Machine-learning estimates, not calculations

compound & symmetry & case & method & result \\
\hline
monoclinic ZrO₂ & - & lithium substitutional on zirconium next to an oxygen vacancy & surrogate HSE06 & E_bind (energy released on pairing) for EF = Ev + Eg/2 2.27 eV \\
c-In₂O₃ & - & magnesium substitutional on indium next to an antimony substitutional on indium & ML-predicted HSE06 & E_bind (energy released on pairing) for (Mg_In–Sb_In)⁺¹ from Mg_In⁻¹ + Sb_In⁺² 0.85 eV \\
4H-SiC & P6₃mc, #186 & fluorine substitutional on carbon next to a nickel substitutional on silicon & ML-predicted HSE06 & E_bind (energy released on pairing) for neutral pair from neutral constituents 4.47 eV \\
baddeleyite-type HfO₂ & - & aluminum substitutional on hafnium next to a beryllium interstitial & ML-HSE06 & E_bind (energy released on pairing) for (Al_Hf–Beᵢ)⁺¹ from Al_Hf⁻¹ + Beᵢ⁺² 1.47 eV \\
alpha-quartz SiO₂ & P3₂21, #154 & arsenic substitutional on silicon next to the silicon self-interstitial & ML-estimated HSE06 & E_bind (energy released on pairing) for p-type limit, EF = Ev -1.81 eV \\
wurtzite GaN & P6₃mc, #186 & hafnium substitutional on gallium next to a nitrogen vacancy & ML-HSE06 & E_bind (energy released on pairing) for EF = Ev + Eg/2 -0.57 eV \\
diamond cubic Si & - & substitutional gold dopant next to a cobalt interstitial & ML-predicted HSE06 & E_bind (energy released on pairing) for (Au_Si–Coᵢ)⁰ from Au_Si⁻¹ + Coᵢ⁺¹ 1.04 eV \\
wurtzite ZnO & - & antimony substitutional on zinc next to a zirconium substitutional on zinc & ML-HSE06 & E_bind (energy released on pairing) for (Sb_Zn–Zr_Zn)⁺¹ from Sb_Zn⁺¹ + Zr_Zn⁺² + 2 e⁻ -0.05 eV \\
alpha-Al₂O₃ & R-3c, #167 & arsenic substitutional on oxygen next to a hydrogen interstitial & ML-HSE06 & E_bind (energy released on pairing) for (As_O–Hᵢ)⁺² from As_O⁺¹ + Hᵢ⁺¹ 0.29 eV \\
beta-Ga₂O₃ & C2/m, #12 & iodine substitutional on oxygen next to a carbon interstitial & surrogate HSE06 & E_bind (energy released on pairing) for (I_O–Cᵢ)⁺² from I_O⁺¹ + Cᵢ⁺¹ -0.63 eV \\
zincblende Si₀.₅Ge₀.₅ & F-43m, #216 & carbon substitutional on silicon next to a platinum substitutional on germanium, an ordered alloy & ML-estimated HSE06 & E_bind (energy released on pairing) for neutral pair from neutral constituents 0.51 eV \\
wurtzite AlN & P6₃mc, #186 & arsenic substitutional on aluminum next to a tellurium substitutional on nitrogen & ML-HSE06 & E_bind (energy released on pairing) for (As_Al–Te_N)⁻² from As_Al⁻² + Te_N⁰ 2.28 eV \\